These calculated values have been blurred a little, so none is exact

crystal  space group  case  method  remark  result
zinc-blende ZnS  -  S vacancy and one Cl atom in place of a host S atom side by side  approximate HSE06  -  (+3/+1) level measured from the valence band maximum 0.92 eV
HfZrO4  Pc  single Ga atom replacing Hf directly beside the O monovacancy, an ordered alloy  approximate HSE06  -  location of ε(+1/-1) above the valence band edge 3.9 eV
wurtzite AlN  -  N_i defect as a nearest neighbour of S occupying one N site  approximate HSE06  -  +1/0 level relative to the VBM 1.51 eV
SiGe, ordered as zinc blende (the real alloy is random)  -  vacancy on the Si site paired with an O_i interstitial  approximate HSE06  v_Si–O_i(0) can rearrange into a lower defect; at or just beyond a band edge in HSE06  location of ε(+1/0) above the valence band edge -0.66 eV
anatase TiO2  I41/amd  Nb replacing a Ti atom next to the O vacancy  approximate HSE06  at or just beyond a band edge in HSE06  ε(+3/+2) above the valence band maximum 3.37 eV
3C-SiC  F-43m  O on C's site  approximate HSE06  -  +2/+1 ionization level above the VBM 2.28 eV
monoclinic HfO2  -  Lu-on-Hf substitution as a nearest neighbour of interstitial Li  approximate HSE06  -  ε(+1/0) above the valence band maximum 0.25 eV
m-ZrO2  -  nearest-neighbor pair of yttrium on the zirconium site and a Ti_Zr substitution  approximate HSE06  -  E(0/-1) − E_VBM 0.66 eV